To the reader: each result here is what a machine-learned model estimates the named functional would give, not a calculation or measurement. Some random noise has been added.

Turning to a film of Ni(111) on Ti-ended Ti3AlC2(0001) (312 MAX structure) with 1.1e15 atoms/cm² of P at the interface (remark: not checked against measurements), the ML-estimated r2SCAN relaxed work of adhesion amounts to 4.3 J/m2.
Checked the ML-estimated r2SCAN segregation energy (best interface site versus semiconductor bulk, negative values favour pile-up) for substitutional Ga on the Si site at the plane of contact between IrSn and Si(001) (remark: an idealized interface) and got -0.7 eV.
System: a pair of adjacent defects in Si comprising Te on the Si sublattice and Co at an interstitial site (remark: all defects neutral); functional: ML-estimated HSE06; binding energy: 0.59 eV.
Entry for the Bi_Se substitutional defect and an extra Ta atom on the monolayer on neighbouring sites in monolayer MoSe2: ML-estimated HSE06 neutral binding energy (referenced to the two isolated neutral defects, positive if pairing is favoured) = 0.1 eV.
At the ML-estimated r2SCAN level, the segregation energy (final minus initial energy as the dopant leaves the semiconductor interior for the best interface site) for the MoSi2/Ge(001) interface with S on the Ge sublattice (remark: an idealized interface) is -2.6 eV.
For the binding energy (drop in energy from two distant neutral defects to one neutral pair) of a single Sc adatom as a nearest neighbour of the Cl_Se substitutional defect in monolayer WSe2, ML-estimated HSE06 yields 3.33 eV.
For a substitutional C atom paired with the Sc interstitial at nearest-neighbour distance in silicon, the ML-estimated HSE06 binding energy (neutral pair relative to its separate neutral parts, positive if bound) is 0.4 eV.
The ML-estimated HSE06 number for the binding energy of Y on the Ge sublattice adjacent to interstitial Zr in SiGe (F-43m) (remark: all defects neutral) is 2.6 eV.
Estimated neutral-pair binding energy for Cd occupying one Si site next to an interstitial Zn atom in SiC (F-43m) (ML-estimated HSE06): 2.8 eV.
At the ML-estimated r2SCAN+rVV10 level, the relaxed work of separation (cost per unit area of detaching the film, with the impurity on the more favourable face) for the TiN(001)/CuAl2-type Ni2B(101) junction incorporating 0.39 ML of Si (remark: this method has passed no lab check, and failed one on pairs that react) is 0.9 J/m2.
With exchange and correlation described by ML-estimated HSE06, the neutral complex binding energy for the 1NN complex of an interstitial Pt atom with a single Mo interstitial in zinc-blende ZnTe is 1.5 eV.
